formula & space group & case & functional & ionization potential [eV] \\
\hline
Ca2Sn3O6(O2) & I-42m & (103) surface & ML-r²SCAN & 6.03 \\
tetragonal Ga$_2$Sn$_3$O$_7$(110) surface & P4$_2$/mnm, #136 & - & ML-r²SCAN+rVV10 & 5.42 \\
BaZn2Ga2N4 & P4/m & (110) surface & ML-r²SCAN & 2.21 \\
Li10ZnP4 & I41/a & (101) surface & ML-r²SCAN+rVV10 & 3.36 \\
monoclinic MgZnCrRuTeO$_8$(100) surface & P2$_1$, #4 & - & ML-r²SCAN & 5.13 \\
monoclinic SrCa$_2$Ti$_3$N$_6$(100) surface & P2$_1$/c, #14 & - & ML-r²SCAN+rVV10 & 3.09 \\
orthorhombic BaZnNb$_4$O$_{12}$(010) surface & Cmmm, #65 & - & ML-r²SCAN & 6.58 \\
triclinic C$_{24}$H$_{32}$I$_6$N$_4$Pb(201) surface & P$\bar{1}$, #2 & - & ML-r²SCAN & 5.42 \\